compound & symmetry & case & functional & remark & result \\
\hline
Y6Pd2Si & P-62m, No. 189 & - & ML-r2SCAN & - & predicted band-gap energy 0.00 eV \\
LiH2PO3 & Pna2_1, No. 33 & - & ML-r2SCANh & without LO-TO splitting & highest optical phonon frequency at Γ 2936 cm^-1 \\
HfMo2(111) [Fd-3m] covered by lead zirconate (100) [Pbam] & - & - & ML-r2SCAN+rVV10 & this method failed a lab check & ideal work of separation 2.44 J/m² \\
La3CoAl2O9 & P-3m1, No. 164 & - & ML-r2SCAN+U & - & mh 4.4 m₀ \\
hafnium ditelluride–single-layer MoSi2N4 interface & - & - & ML-r2SCAN+rVV10 with HSE06 band edges & this method failed a lab check & φBn 1.24 eV \\
CaCoGe2N4 & I-4, No. 82 & at T = 300 K & ML-r2SCAN & - & phonon thermal conductivity of the isotopically pure crystal 13.6 W m⁻¹ K⁻¹ \\
non-crystalline Si0.88Ti0.12O1.634N0.244 & - & - & ML-HSE06 & a learned potential made the glass & predicted bandgap with tail states 3.61 eV \\
NaMoO4 & C2/c, No. 15 & (010) facet & ML-RPBE & - & OH adsorption energy (RPBE) 2.14 eV \\
orthorhombic Ba2In2O5 & - & (110) facet, from the bulk band edges & ML-HSE06 & - & ionisation energy 4.22 eV \\
Nb2CS2–single-layer germanium monosulfide interface & - & - & ML-r2SCAN+rVV10 & - & work of separation without relaxation 0.35 J/m² \\
InGaP2 & I-42d & interstitial P, in the growth that favours it most & ML-r2SCAN with HSE06 band edges & further charges may be stable & E_form (EF at midgap) 3.10 eV \\
non-crystalline 41In2O3-37Li2O-22Ga2O3 (mol%) & - & - & ML-r2SCAN+rVV10 & a learned potential made the glass & density (d) 5.36 g cm⁻³ \\
Be2Ge2AsP3 & C2, No. 5 & N on the As site (N_As), Δμ at the growth limit of lowest defect ΔHf & ML-r2SCAN with HSE06 band edges & further charges may be stable & E_form (EF at midgap) 2.38 eV \\
Ba3SrNiO5 & P4/nmm, No. 129 & (101) facet & ML-r2SCAN+U & - & ionisation energy 3.27 eV \\
Ba2CaC6O6I6 & R-3 & - & ML-r2SCAN & - & static k value 7.7 \\
Sr4V5Si5Ge3 & Pmm2, No. 25 & - & ML-r2SCAN & - & resistivity ρ at 300 K 98 μΩ-cm \\